All results below come from a machine-learned surrogate that estimates what the named method would give; none is a calculation or measurement. Some random noise has been added.

For the segregation energy (best interface site versus semiconductor bulk, negative values favour pile-up) of YPt2 on Si(110) with B at a site normally held by Si at the interface (remark: an idealized interface), surrogate r2SCAN yields -1.0 eV.
When the 1NN complex of a single Mg atom replacing Si with one Ta atom in an interstitial position in silicon (remark: all defects neutral) is treated with surrogate HSE06, the pairwise binding energy is about 2.1 eV.
The surrogate r2SCAN value of the work of separation after relaxation for baddeleyite-type ZrO2(111) coated with Pd(111), with 5.1 atoms/nm² of H at the boundary (remark: not checked against measurements) is 0.62 J/m2.
In the case of an interface holding F at 8.8 atoms per nm² between Ir(111) and ruthenium diboride-type OsB2(210) (remark: not checked against measurements), the relaxed work of adhesion from surrogate r2SCAN is about 0.63 J/m2.
Note on Y3Si5 on SiGe(001) with the Be_Si substitutional defect at the interface (remark: an idealized interface): segregation energy (energy change on moving the dopant from inside the semiconductor to its most stable interface site) with surrogate r2SCAN is -1.8 eV.
Here the binding energy (separated minus paired, all defects neutral) for the first-neighbour pair formed by In substituting for Si and substitutional Se on the O site in hafnon, HfSiO4 is given by surrogate HSE06 as 0.9 eV.
With surrogate HSE06, the neutral-interstitial binding energy for interstitial H attached to a vacancy decorated with four Sn on adjacent substitutional sites in Ge (Fd-3m) is 1.53 eV.
Note on Ag(111) on HfO2(101) (tetragonal zirconia structure) with B at 2.2 atoms per nm² where the two meet (remark: not checked against measurements): relaxed adhesion energy (work per area to split the interface, minimized over which surface keeps the impurity) with surrogate r2SCAN is about 0.4 J/m2.
The surrogate HSE06 number for the pair binding energy of Be on the Ge sublattice adjacent to Mn substituting for Si in SiGe, ordered as zinc blende (the real alloy is random) (remark: all defects neutral) is 0.6 eV.
Property: interfacial dopant segregation energy; system: a single Ti interstitial at the interface of Si(110) with an overlayer of Nb3Pt (remark: an idealized interface); surrogate r2SCAN value: -1.90 eV.
Turning to silicon containing substitutional Mn on the Si site and a substitutional Cd atom as nearest neighbours (remark: all defects neutral), the surrogate HSE06 defect-pair binding energy amounts to about 0.95 eV.
In the case of Al2O3 (C2/m) containing a single Mn atom replacing Al and the F_O substitutional defect as nearest neighbours, the pair binding energy (neutral charge states, negative if unbound) from surrogate HSE06 is 1.3 eV.
According to surrogate HSE06, the pair dissociation energy (energy needed to split the neutral pair into isolated neutral defects) for the 1NN complex of a single Cl atom replacing Si with Cd at a site normally held by Si in silicon equals 2.8 eV.
Question: For zinc blende-type SiC(110) coated with Au(111), with Ti at a dose of 4.3e14 cm^-2 at the boundary (remark: not checked against measurements), what is the interfacial work of separation in surrogate r2SCAN? Answer: 2.30 J/m².
System: Ni at an interstitial site held at the BV complex in Si (Fd-3m); functional: surrogate HSE06; attachment energy (one extra neutral interstitial joining a neutral cluster, positive if bound): 3.63 eV.
Note on Al(001)/TiSi2(001) (C49 structure) with 6.3e14 N atoms per square centimetre between film and substrate (remark: not checked against measurements): work of separation (relaxed separated slabs minus the joined interface, per unit area, with the impurity on its preferred side) with surrogate r2SCAN is 1.7 J/m².
Note that the surrogate r2SCAN work of separation for Ni(001) deposited over F at a coverage of 3/4 ML on MgGa2O4(001) (spinel structure) (remark: not checked against measurements) is about 0.0 J/m².
System: an interstitial Li atom in the first coordination shell of Na at an interstitial site in anatase TiO2; functional: surrogate HSE06; pair dissociation energy (energy needed to split the neutral pair into isolated neutral defects): about 0.66 eV.
